Surrogate-model predictions

1. Pmn2_1 Cu2HgSiS4(010) covered by Pna2_1 ZnSiN2(100): surrogate r2SCAN+rVV10 work of separation (WoS) 1 J/m^2
2. Fm-3m Cs2ZrCl6(100) covered by P6/mmm NdGa2(0001): surrogate r2SCAN+rVV10 (remark: this method failed a lab check: work of separation) work of separation (WoS) 0.42 J/m^2
3. Pa-3 MgTe2(100) covered by P4/nmm Ta2Se(001): surrogate r2SCAN+rVV10 (remark: this method failed a lab check: work of separation) work of separation (WoS) 0.3 J/m^2
4. P63/mcm Hf5Si3(10-11) on P63/mmc Nd(0001): surrogate r2SCAN+rVV10 work of separation (WoS) 2.47 J/m^2
5. Pm-3n W(111) covered by P6_3/mmc Cd(10-11): surrogate r2SCAN+rVV10 work of separation (WoS) 3.18 J/m^2
6. Im-3m Mo(100) covered by I4/mcm Ni2B(101): surrogate r2SCAN+rVV10 work of separation (WoS) 5.25 J/m^2
7. I4/mmm Sm2O2Te(102) covered by Fd-3m Si(100): surrogate r2SCAN+rVV10 work of separation (WoS) 1.56 J/m^2
8. F-43m NiMnSb(111) covered by I4/mcm TiSb2(112): surrogate r2SCAN+rVV10 work of separation (WoS) 2.36 J/m^2